According to ML-DFT-r2SCAN, HgCdTe2 (space group P3m1) has an isotope-pure κ_ph at T = 300 K, averaged over directions (BTE, r2SCAN) of 1.2 W/m-K.
According to ML-DFT-r2SCAN, IrCuAl2 (space group P4/mmm) has a ΔE_f of -0.7 eV atom⁻¹.
According to ML-DFT-HSE06, La3P (space group Pnma) has a predicted band gap E_g of 0.0 eV.
According to ML-DFT-r2SCAN, the (100) surface of MnZr2Se4 (space group C2/m) has a vacuum work function of 3.5 eV.
According to ML-DFT-r2SCAN, melt-quenched amorphous Si0.85Mg0.08Sc0.07O1.885 (remark: a learned potential made the glass) has a predicted band gap E_g including band-tail states of 4.6 eV.
According to ML-DFT-r2SCAN, the Ca–Au exchange defect in CaAu6Ga3 (space group P1) (charge: 0) has a swap energy ΔE_swap for two nearby atoms of 1.2 eV.
According to ML-r²SCAN+rVV10, an isolated Ta solute atom in tellurium (Te) (space group R-3m) has a solution enthalpy referenced to the pure solute element of 0.2 eV.
According to ML-DFT-r2SCAN, the (11-23) surface of PaV2CuSnAu3 (space group P-6m2) has a surface energy of 1.4 J m-2.
At the ML-DFT-r2SCAN level, amorphous Si88B12 oxynitride with 50% N (remark: a learned potential made the glass) shows a static k value of 5.8.
According to ML-DFT-r2SCAN, KBaHfTaO6 (space group P4/nmm) has a G of 116 GPa.
According to ML-HSE06 + SOC, a Ga0.9375In0.0625As/MgS heterostructure (substrate: GaAs(001)) (remark: this method failed a lab check) has a valence-band edge of In0.0625Ga0.9375As above that of MgS of 2.5 eV.
At the ML-DFT-r2SCAN level, K2Li2SeS (space group P4mm) (T = 300 K) shows a lattice thermal conductivity κ_l in the absence of isotopic disorder of 2.6 W/m-K.
According to ML-r²SCAN+rVV10, bilayer Sn2S (remark: this method failed a lab check) has a W_sep of 0.42 J m-2.
According to ML-r²SCAN+rVV10, a bilayer of MgC4H2O4(H2O)2 (remark: this method failed a lab check) has a W_sep of 0.57 J m-2.
According to ML-HSE06 + SOC, an In0.75Ga0.25As0.875P0.125/InP heterostructure (substrate: InAs0.0625P0.9375(110)) (remark: this method failed a lab check) has a valence-band edge of In0.75Ga0.25As0.875P0.125 above that of InP of 0.5 eV.
At the ML-r²SCAN with HSE06 band edges level, an arsenic dopant on a silicon site in tribarium silicate (Ba3SiO5) (space group I4/mcm) (remark: further charges may be stable) shows a trap level E_t − E_v (+/0) of 2.9 eV.
At the ML-DFT-r2SCAN level, VZr7 (space group Cm) shows a Drude plasma energy ħΩ_p of 2.4 eV.
According to ML-r²SCAN+U+rVV10, MnCl2·H2O (space group Pna21) has a ΔE_f of -1.4 eV atom⁻¹.
At the ML-DFT-r2SCAN level, the Mo(Bi) alloy at 550 K shows a grain-boundary segregation free energy ΔG_seg of -1.6 eV.
At the ML-DFT-r2SCAN level, CuGaAl6 (space group P4/mmm) shows a bulk elastic modulus of 95 GPa.
According to ML-r²SCAN+rVV10, TiAgPt (space group P-6m2) has a G of 56 GPa.
According to ML-DFT-r2SCAN, BaZnSnWO6 (space group R3m) has a r2SCAN electronic dielectric constant of 5.0.
According to ML-r²SCAN+rVV10, Ru(0001)/Ti-terminated Ti3SiC2(0001) (remark: this method failed a lab check) has an ideal work of separation of 5.7 J m-2.
At the ML model of a dielectric-dependent hybrid + SOC level, a NaNbO3/Ca0.5Pb0.5Hf0.25Ge0.75O3 heterostructure (substrate: SrTiO3(001)) (remark: this method failed a lab check) shows a valence-band edge of NaNbO3 above that of Ca0.5Pb0.5Hf0.25Ge0.75O3 of -1.2 eV.
At the ML-HSE06 + SOC level, an Al0.1875Ga0.8125As0.1875P0.8125/ZnS heterostructure (substrate: Zn0.5625Cd0.4375Se(110)) (remark: this method failed a lab check) shows a valence-band edge of Al0.1875Ga0.8125As0.1875P0.8125 above that of ZnS of 1.0 eV.
According to ML-r²SCAN+U, Mg30NiCrO32 (space group P4/mmm) has an electron effective mass m* of 16 mₑ.
According to ML-DFT-r2SCAN, the S–Ge exchange defect in germanium(IV) sulfide (GeS2) (space group I-42d) (charge: 0) has a swap energy ΔE_swap for two nearby atoms of 5.1 eV.
According to ML-r²SCAN+rVV10, the neutral sulfur vacancy in Rb2PdS2 (space group Immm) (at the S-rich extreme) has a defect formation energy of 2.9 eV.
At the ML-DFT-r2SCAN level, the neutral platinum vacancy in Pt5In6 (space group Immm) (at the Pt-rich extreme) shows a defect formation energy of 0.6 eV.
According to an ML model of the study of adsorption in HSE06+D4 (starting from r²SCAN's structures), the (10-10) surface of YCsO2 (space group P63/mmc) has an energy of adsorption of CO from the D4-corrected HSE06 hybrid functional of -0.9 eV.
According to ML-r²SCAN+rVV10, Al2La4Bi3O2 (space group I4/mmm) has a bulk elastic modulus of 63 GPa.
At the ML-DFT-r2SCAN level, the (11-20) surface of LiNi (space group P-6m2) shows a vacuum work function of 3.2 eV.